Machine-learning estimates, not calculations

α-GaN, nearest-neighbor pair of substitutional Mn on the Ga sublattice and substitutional Hf on the Ga sublattice by ML-estimated HSE06 => binding energy at E_F = the conduction band's bottom 0.62 eV
monoclinic ZrO2, complex of substitutional Nb on the Zr site and one Co atom in an interstitial position at nearest-neighbour separation by surrogate HSE06 (remark: shallow levels aren't counted) => transition level above valence band (0/-1) 4.43 eV
cubic GaSb, Cl on Sb's site next to Sc on Ga's site by ML-predicted HSE06 => binding energy of the pair in charge state 0 0.65 eV
3C-SiC, first-neighbour pair formed by substitutional Ge on the Si site and an interstitial Be atom by ML-estimated HSE06 (remark: shallow levels aren't counted) => +2/0 ionization level above the VBM 2.14 eV
silicon, substitutional Ag on the Si site and a single Ga atom replacing Si side by side by surrogate HSE06 (remark: shallow levels aren't counted) => transition level above valence band (0/-1) 0.66 eV
ZnTe (space group F-43m), Cr migration by the interstitial mechanism, zinc-blende, charge 0 by ML-r2SCAN => diffusion barrier 0.52 eV
hafnon, HfSiO4, Ti_Hf-Cl_i complex by ML-estimated HSE06 (remark: shallow levels aren't counted) => ε(+2/+1) referenced to the valence band edge 0.59 eV
α-Al2O3, Al interstitial beside an O vacancy by estimated HSE06 => energy lowering upon pairing, v_O(0) + Al_i(+2) → v_O–Al_i(+2) 2.67 eV
orthorhombic Si2N2O, complex of C at a N site and Mg in place of one Si atom by ML-estimated HSE06 => defect-pair binding energy for C_N(-1) + Mg_Si(-2) → C_N–Mg_Si(-3) -2.05 eV
germanium, substitutional Sn on the Ge site as a nearest neighbour of the Br-on-Ge substitution by ML-estimated HSE06 (remark: shallow levels aren't counted) => ε(+1/0) − E_V 0.67 eV
crystalline InGaZnO4, with Ga and Zn ordered in rows, substitutional aluminum on the indium sublattice paired with tin on the indium site by ML-predicted HSE06 => binding energy for E_F pinned at the valence band's top -0.12 eV
monoclinic HfO2, Fe_Hf-Ta_Hf pair by estimated HSE06 (remark: shallow levels aren't counted) => 0/-1 charge-state transition energy above the VBM 3.08 eV
wurtzite AlN, Si at a site normally held by Al immediately neighbouring the K-on-Al substitution by ML-HSE06 (remark: shallow levels aren't counted) => transition level above valence band (+1/0) 1.21 eV
Sc2O3 (space group Ia-3), interstitial Pd in the 0 charge state, bixbyite by ML-r2SCAN => diffusion barrier 0.87 eV
zinc-blende GaAs, one Ni atom in place of a host Ga atom immediately neighbouring the Al_Ga substitutional defect by estimated HSE06 => binding energy at E_F = the valence band's top -0.03 eV
β-Ga2O3, As on O's site next to P on Ga's site by ML-HSE06 (remark: shallow levels aren't counted) => +1/-1 ionization level above the VBM 4.01 eV
wurtzite BeO (space group P63mc), Si on Be's site next to a vacancy of Be by ML-HSE06 (remark: shallow levels aren't counted) => 0/-2 thermodynamic level (from VBM) 7.52 eV
α-quartz SiO2, interstitial Cu atom next to the As-on-Si substitution by ML-estimated HSE06 => pair binding energy at total charge +3 -2.2 eV
MoS2 (space group P63/mmc), interstitial Ni atoms [+1], bulk 2H by ML-predicted r2SCAN => rate-limiting migration barrier 0.75 eV
tetragonal SrTiO3 (space group I4/mcm), interstitial Cl atom and the O monovacancy on neighbouring sites by surrogate HSE06 => binding energy associated with v_O(+2) + Cl_i(+1) → v_O–Cl_i(+3) 0.39 eV
cubic In2O3, Be occupying one In site immediately neighbouring P substituting for O by surrogate HSE06 => defect-pair binding energy for Be_In(-1) + P_O(+5) → Be_In–P_O(+4) 3.82 eV